Approximate values from a learned model (not simulated directly):

[ML-r²SCAN] GaGeO3 [P-31m, #162]: polaron binding energy for electrons = 88 meV
[ML-r²SCAN] HfMgS3 [Cmce, #64]: polaron binding energy for electrons = 67 meV
[ML-r²SCAN] zinc metasilicate (ZnSiO3) [C2/c, #15]: polaron binding energy for electrons = 138 meV
[ML-r²SCAN] Sr2Sn3O8 [C2/m]: polaron binding energy for electrons = 104 meV
[ML-r2SCAN+rVV10 and r2SCAN] BiYTe3 [P2_1/m, #11]: polaron binding energy for electrons = 18 meV
[ML-r²SCAN] In7GaSb8Te24 [P63mc]: polaron binding energy for electrons = 9 meV
[ML-r²SCAN] Hg2KF5 [P2_1/c, #14]: polaron binding energy for electrons = 132 meV
[ML-r2SCAN+rVV10 and r2SCAN] ScLa3Se6 [R-3, #148]: polaron binding energy for electrons = 102 meV
[ML-r²SCAN] lutetium scandium oxide (LuScO3) [P6_3cm, #185]: polaron binding energy for electrons = 232 meV
[ML-r2SCAN+rVV10 and r2SCAN] HfSeS [P3m1, #156]: polaron binding energy for electrons = 41 meV
[ML-r²SCAN] LaCN2 [P-1, #2]: polaron binding energy for electrons = 118 meV
[ML-r2SCAN+rVV10 and r2SCAN] Pd2Mo3Nb6Ba4O30 [Cm, #8]: polaron binding energy for electrons = 224 meV
[ML-r²SCAN] Ba3AlO3NH2 [Fmm2]: polaron binding energy for electrons = 195 meV
[ML-r2SCAN+rVV10 and r2SCAN] VNa2CsS4 [I-42m, #121]: polaron binding energy for electrons = 76 meV
[ML-r²SCAN] SnB2O4 [Ama2, #40]: polaron binding energy for electrons = 170 meV
[ML-r²SCAN] Mg2SrSi6O12N2 [P-3]: polaron binding energy for electrons = 161 meV
[ML-r2SCAN+rVV10 and r2SCAN] MnO2Cl2 [Cmcm]: polaron binding energy for electrons = 88 meV
[ML-r2SCAN+rVV10 and r2SCAN] SrY2Te2Se2 [I-42d]: polaron binding energy for electrons = 33 meV
[ML-r²SCAN] Mg2Cu3AsO6 [R-3c, #167]: polaron binding energy for electrons = 76 meV
[ML-r²SCAN] InGa7As8 [F-43m, #216]: polaron binding energy for electrons = 2 meV
[ML-r²SCAN] NaCaBe2B2O6F [Cc, #9]: polaron binding energy for electrons = 209 meV
[ML-r²SCAN] AlGaSrO4 [C2, #5]: polaron binding energy for electrons = 137 meV
[ML-r2SCAN+rVV10 and r2SCAN] Ca2MgSbAs [Cmc21]: polaron binding energy for electrons = 21 meV
[ML-r²SCAN] Sr3As6O6N8 [P-3]: polaron binding energy for electrons = 107 meV
[ML-r²SCAN] scandium oxide hydroxide (ScO(OH)) [Pmn2_1, #31]: polaron binding energy for electrons = 336 meV
[ML-r²SCAN] NaRbKBN2 [P1, #1]: polaron binding energy for electrons = 108 meV
[ML-r²SCAN] praseodymium indate (PrInO3) [P6_3cm, #185]: polaron binding energy for electrons = 100 meV
[ML-r2SCAN+rVV10 and r2SCAN] C2H8B2F6LiPO [Cmcm, #63]: polaron binding energy for electrons = 209 meV
[ML-r²SCAN] TmRbO2 [R-3m, #166]: polaron binding energy for electrons = 154 meV
[ML-r²SCAN] Zn3Cd21P16 [P-1]: polaron binding energy for electrons = 7 meV
[ML-r²SCAN] RhAsSe [P213]: polaron binding energy for electrons = 5 meV
[ML-r²SCAN] calcium dihydride (CaH2) [Pnma, #62]: polaron binding energy for electrons = 206 meV